Rough figures, taken from calculations and perturbed at random

cubic BN, S substituting for N paired with interstitial H
functional: approximate HSE06
binding energy (positive if they attract) (S_N(+1) + H_i(-1) → S_N–H_i(0)): 1.79 eV